According to ML-DFT (r2SCAN), Nb2V9Ag4SnPd4Au3 (space group I4/mmm) has an estimated bandgap of 0.00 eV.
At the ML-r2SCAN+rVV10 level, Fm-3m Co2MnSi(110) on P42/mnm FeF2(001) (remark: this method failed a lab check) shows a work per unit area to separate the interface into two free surfaces of 1.43 J m⁻².
At the ML-HSE06+SOC level, the junction between ZnSe and InAs (substrate: Al0.9375Ga0.0625As(110)) (remark: this method failed a lab check) shows a valence band offset ΔE_v (positive if lower in the second layer) of -1.34 eV.
According to ML-DFT (r2SCAN), LiCa2(CN2)I3 (space group Fd-3m) (remark: without LO-TO splitting) has a highest-frequency Γ mode without LO–TO splitting of 2115 1/cm.
At the ML-r2SCAN with HSE06 band edges level, Zr2Ga/ZnSe(001) (remark: this method failed a lab check) shows a Φ_Bn of 0.98 eV.
At the ML-r2SCAN+rVV10 level, Fm-3m Al(110) on I41/amd ScVO4(101) (remark: this method failed a lab check) shows a work per unit area to separate the interface into two free surfaces of 1.04 J m⁻².
At the ML-r2SCAN+rVV10 with HSE06 band edges level, monolayer HfSe2 on Al(110) (remark: this method failed a lab check) shows a Φ_Bn of 0.20 eV.
According to ML-r2SCAN+rVV10, amorphous Pt54Sr33Zr8Al5 oxide (remark: a learned potential made the glass) has an elastic modulus (E) of 63 GPa.